ML estimates for real and hypothetical materials:

According to an ML model of the study of adsorption in HSE06+D4 (starting from r²SCAN's structures), the (0001) face of Al1 Co2 Si2 (No. 164) has an adsorption energy E_ads of CO calculated using HSE06 with the D4 dispersion correction of -1.13 eV.
According to ML-HSE06 hybrid DFT, RuIr5Ga6 (Immm) has a predicted energy band gap of 0.00 eV.
According to ML-HSE06 + SOC, the In₀.₂₅Al₀.₇₅As₀.₆₂₅P₀.₃₇₅/magnesium selenide heterojunction grown on GaAs(001) (remark: this method failed a lab check) has a ΔE_v (In₀.₂₅Al₀.₇₅As₀.₆₂₅P₀.₃₇₅ relative to MgSe) of 1.39 eV.
According to ML-r²SCAN+rVV10, scandium(0001) on top of tantalum nitride (110) (rock salt type) (remark: this method failed a lab check) has a work of separation (WoS) of 4.30 J/m².